What's the ML-estimated modulus of compression of the Zr-Sn compound ZrSn? It's 143 gigapascals.
What's the ML-estimated modulus of compression of the Mn-Al-Pd-Au compound MnAlPd3Au? It's 182 gigapascals.